Estimated by a model fitted to DFT

ZnS (F-43m), Sn migration by the interstitial mechanism, zinc-blende, charge +1 by ML-predicted r²SCAN -> migration barrier 0.81 eV
hexagonal La2O3 (P-3m1), Ca on La's site next to Mo on La's site by surrogate HSE06 -> Eb (positive = bound) for Fermi energy at the conduction band edge -0.26 eV
α-GaN, nearest-neighbor In_Ga–V_Ga pair by surrogate HSE06 -> Eb (positive = bound) for In_Ga⁰ + V_Ga³⁻ → (In_Ga–V_Ga)³⁻ 0.09 eV
3C-SiC, nearest-neighbor Se_Si–H_i pair by ML-estimated HSE06 -> Eb (positive = bound) for Fermi energy at the valence band edge -0.8 eV
β-Ga2O3 (C2/m), nearest-neighbor Ti_Ga–N_i pair by ML-HSE06 (remark: shallow levels aren't counted) -> E(2+/1+) - E_VBM 1.86 eV
zinc-blende ZnSe (F-43m), Ga diffusing interstitially, triply positive by estimated r²SCAN -> migration barrier 1.27 eV
zinc-blende SiGe, complex formed by a P-for-Si substitution and the vanadium interstitial, ordered alloy phase by estimated HSE06 -> Eb (positive = bound) for P_Si¹⁺ + vanadium_i¹⁺ → (P_Si–vanadium_i)²⁺ -0.17 eV
zinc-blende AlAs (F-43m), vacancy of Al next to a vacancy of Al by estimated HSE06 (remark: shallow levels aren't counted) -> E(1-/2-) - E_VBM 1.05 eV
CuAu-I ordered GaInAs2 (P-4m2), nearest-neighbor B_Ga–Cl_i pair, ordered alloy phase by surrogate HSE06 -> Eb (positive = bound) for B_Ga⁰ + Cl_i¹⁺ → (B_Ga–Cl_i)¹⁺ 0.4 eV
wurtzite AlN (P63mc), In on Al's site next to In on Al's site by ML-estimated HSE06 -> Eb (positive = bound) for Fermi energy at the valence band edge -0.06 eV
cubic ZnTe, nearest-neighbor Be_Zn–Cl_i pair by surrogate HSE06 (remark: shallow levels aren't counted) -> E(1+/1-) - E_VBM 0.56 eV
2H-WSe2, nearest-neighbor Mn_i–Mn_i pair by ML-HSE06 -> Eb (positive = bound) for Mn_i¹⁺ + Mn_i²⁺ → (Mn_i–Mn_i)³⁺ -0.18 eV